Crystal	Space group	Functional	Remark	Result
PdSn/diamond (100) interface	-	ML-r2SCAN with HSE06 band edges	this method failed a lab check	n-type SBH 4.50 eV
Rb6Na2Al9In3O24	P-1, #2	ML-HSE06 hybrid DFT	-	estimated E_g 4.41 eV
TiRu/3C-SiC (110) interface	-	ML-r2SCAN with HSE06 band edges	this method failed a lab check	n-type SBH 0.43 eV
β-Al0.75In0.5Ga0.75O3/β-Al0.5Ga1.5O3 on β-AlIn0.5Ga0.5O3(010)	-	an ML model of a dielectric-dependent hybrid+SOC	this method failed a lab check	VBM of β-Al0.75In0.5Ga0.75O3 relative to β-Al0.5Ga1.5O3 -0.08 eV
Ge/Hg0.3125Mg0.6875S on GaAs(110)	-	ML-HSE06+SOC	this method failed a lab check	CBM of Hg0.3125Mg0.6875S relative to Ge -0.26 eV
Mn5Pt3 (104) surface	P4/mmm, #123	ML-r2SCAN meta-GGA	-	work function 4.59 eV
Y2Ni	R-3m, #166	ML-r2SCAN+rVV10	-	plasma energy 3.17 eV
Al0.9375In0.0625Sb/In0.8125Al0.1875As0.3125P0.6875 heterostructure on a (001) InP substrate	-	ML-HSE06+SOC	this method failed a lab check	CBM of In0.8125Al0.1875As0.3125P0.6875 relative to In0.0625Al0.9375Sb -0.46 eV
monolayer PdSe2 on In(001)	-	ML-r2SCAN+rVV10 with HSE06 band edges	this method failed a lab check	n-type SBH 0.65 eV
amorphous La55Si45 oxynitride with 10% N	-	ML-r2SCAN meta-GGA	a learned potential made the glass	estimated bandgap energy with band tails included 3.78 eV
Zr13In3	Amm2, #38	ML-r2SCAN meta-GGA	-	formation energy -0.16 eV atom⁻¹
RbSb3O6(SiO3)2	Cmme, #67	ML-r2SCAN meta-GGA	-	hole mass 4.0 mₑ